Predictions of a model fitted to DFT for real and hypothetical materials (not simulated directly)

[ML-r2SCAN+rVV10] Li4SbH (Cmc21): formation energy = -0.59 eV per atom